Machine-learning estimates, not calculations

* P4/mcc TaTe4(100) on Fm-3m PbTe(110): estimated r2SCAN+rVV10 (remark: this method failed a lab check: work of separation) work of separation (WoS) 0.4 J/m^2